These calculated values have been blurred a little, so none is exact

GaN, Cd-H pair (Cd_Ga–Hᵢ) by approximate DFT-HSE06 → association energy (Cd_Ga (q = -1) + Hᵢ (q = +1) -> (Cd_Ga-Hᵢ) (q = 0), energy cost of separating the pair) 1.28 eV
4H-SiC [P63mc], S on C's site next to a vacancy of Si by approximate DFT-HSE06 (remark: S_C–v_Si can rearrange into a lower defect; v_Si can rearrange into a lower defect) → association energy (neutral pair from neutral constituents, energy cost of separating the pair) 6.27 eV